According to ML-DFT (r2SCAN), BaGeWO6 [P312, no. 149] has a polaron effective mass m*p (electron) of 1.92 m_e. At the ML-DFT (r2SCAN) level, BiAuP2S6 [R3] shows a polaron effective mass m*p (electron) of 1.14 m_e. According to ML-DFT (r2SCAN), MgSN2 [I-42d, no. 122] has a polaron effective mass m*p (electron) of 1.13 m_e. According to ML-DFT (r2SCAN), ScCo3N4 [Cm, no. 8] has a polaron effective mass m*p (electron) of 1.05 m_e. According to ML-DFT (r2SCAN), Mg3As2S3O3 [P-1, no. 2] has a polaron effective mass m*p (electron) of 1.52 m_e. According to ML-DFT (r2SCAN), In2Sn2O7 [Fd-3m, no. 227] has a polaron effective mass m*p (electron) of 0.250 m_e. According to ML-DFT (r2SCAN), LaGa(BO3)2 [R-3, no. 148] has a polaron effective mass m*p (electron) of 6.4 m_e. At the ML-r²SCAN+rVV10 and r²SCAN level, Rb2Hg3S4 [Ibam] shows a polaron effective mass m*p (electron) of 0.47 m_e. At the ML-r²SCAN+rVV10 and r²SCAN level, SrLaPTe [R3m, no. 160] shows a polaron effective mass m*p (electron) of 0.46 m_e. At the ML-r²SCAN+rVV10 and r²SCAN level, TeGeS3 [C2/m, no. 12] shows a polaron effective mass m*p (electron) of 0.42 m_e. According to ML-DFT (r2SCAN), Cd2O3 [P21/c, no. 14] has a polaron effective mass m*p (electron) of 0.81 m_e. According to ML-DFT (r2SCAN), Na4PbAlSi4O12Cl [I-4, no. 82] has a polaron effective mass m*p (electron) of 4.4 m_e.